Surrogate-model predictions

We ran surrogate HSE06 on mobile interstitial Ge carrying total charge +4 in β-Si3N4 and found that its kinetic barrier to long-range diffusion is 0.42 eV.
We ran ML-estimated HSE06 on the Be_i defect as a nearest neighbour of substitutional Pt on the Si site in diamond cubic Si (Fd-3m) and found that its binding energy associated with Pt_Si(0) + Be_i(+2) → Pt_Si–Be_i(+2) is 0.72 eV.